# A fitted model's guesses for known or invented materials (not simulated directly)

formula	symmetry	theory	width of the largest phonon bandgap [cm-1]
K2CdTa2O7	C2/c	ML-r²SCAN	39
LaB6PO13	R-3	ML-r²SCAN	114
LaY2O5	Pbam	ML-r2SCAN+U	35
AgTiO(VO4)	C2/c	ML-r²SCAN	129